Values estimated by a neural network for real and hypothetical materials (not first-principles results)

With ML-r2SCAN+U, we obtain for Ca2InSbO6 (C2/m) a hole effective mass of 2.2 mₑ.